A machine-learned model estimated all of the following values to approximate the stated functional; they are not calculations or measurements. Some random noise has been added.

According to estimated r2SCAN, the relaxed separation energy per unit area for vanadium(110) in contact with tellurium dioxide (101) across an interface containing Ti at 1/2 monolayer coverage (remark: not checked against measurements) equals 0.6 J m⁻².
Density functional theory with estimated r²SCAN+rVV10 puts the work of separation for the CuAu(101)/B-terminated niobium diboride (0001) interface with N at 0.56 monolayer coverage (remark: this method has passed no lab check, and failed one on pairs that react) at 0.7 J m⁻².
For a film of gold(001) on titanium monosilicide (110) with 1.15 ML of Cl at the interface (remark: not checked against measurements), estimated r2SCAN gives the relaxed separation energy per unit area as about 0.47 J m⁻².
With estimated r²SCAN+rVV10, the relaxed film-substrate work of separation for beryllium(0001) on magnesium fluoride (101) with a sheet density of 4.9e14 H atoms per cm² where the two meet (remark: this method failed a lab check: a work of adhesion's change between two substrates) is about 0.41 J m⁻².
Going by estimated r2SCAN, the interfacial work of separation for the silver(111)/Ti-terminated Ti2SC(0001) junction incorporating an amount of C equivalent to 1/4 ML (remark: not checked against measurements) should be 2.01 J m⁻².
The estimated r2SCAN value of the work of separation after relaxation for ruthenium(0001) on lanthanum oxyorthosilicate (-101) with an amount of Cl equivalent to 1/3 ML where the two meet (remark: not checked against measurements) is 0.1 J m⁻².
Estimated work of separation (relaxed, with the impurity staying on whichever surface gives the lower energy) for the gold(001)/sodium fluoride (001) interface after the addition of 12.4 atoms of O per square nanometre (remark: this method failed a lab check: a work of adhesion's change between two substrates) (estimated r²SCAN+rVV10): about 0.5 J m⁻².
The estimated r2SCAN functional places the relaxed adhesion energy (work per area to split the interface, minimized over which surface keeps the impurity) for copper(001)/zirconium nitride (001) with C at a coverage of 0.62 ML between film and substrate (remark: not checked against measurements) at 1.2 J m⁻².
The estimated r²SCAN+rVV10 result for the interfacial work of separation of tantalum(110) on scandium oxide (110) with Cl impurities at 5.9e14 cm⁻² where the two meet (remark: this method failed a lab check: a work of adhesion's change between two substrates) is 0.27 J m⁻².
Estimated r²SCAN+rVV10 predicts the work of separation after relaxation for platinum(111) deposited over F at 5.7 atoms per nm² on strontium fluoride (110) (remark: this method failed a lab check: a work of adhesion's change between two substrates) to be about 0.9 J m⁻².
For the work of separation for a film of cobalt(0001) on rock salt-structured tantalum nitride (110) with 5.5 atoms/nm² of Al at the interface (remark: not checked against measurements), the estimated r2SCAN value is 3.44 J m⁻².
For an interface holding O at an areal density of 5.2 nm^-2 between vanadium(110) and V-terminated vanadium aluminum carbide (0001) (remark: this method has passed no lab check, and failed one on pairs that react), we find the estimated r²SCAN+rVV10 work of separation (relaxed, with the impurity staying on whichever surface gives the lower energy) to be 4.65 J m⁻².
Checked the estimated r2SCAN relaxed work of separation (impurity left on the energetically preferred surface) for the titanium nitride (001)/dimolybdenum carbide (111) stack with B impurities at 4.8e14 cm⁻² between the layers (remark: not checked against measurements) and got 1.8 J m⁻².
We report the estimated r2SCAN interfacial work of separation (both surfaces relaxed, impurity retained by the one that binds it more strongly) for nickel(001) bonded to TiO2-terminated barium titanate (001) with 10.1 atoms of B per square nanometre in between (remark: not checked against measurements) as 1.85 J m⁻².
Entry for niobium monoboride (111) coated with chromium(110), with O at a dose of 9.7e14 cm^-2 at the boundary (remark: not checked against measurements): estimated r2SCAN work of adhesion (energy per area to part the interface into relaxed surfaces, leaving the impurity where the energy is lower) = 2.16 J m⁻².
